ML estimates for real and hypothetical materials:

ML-DFT (r2SCAN) predicts that tetragonal YMgIn3 (space group I-4m2, #119) has a second-order elastic constant C11 of 79 GPa.